Surrogate-model predictions

## polar orthorhombic HfO2, N occupying one O site next to one Co atom in an interstitial position
estimated HSE06 results
remark: shallow levels aren't counted
E(-2/-3) − E_VBM: 5.97 eV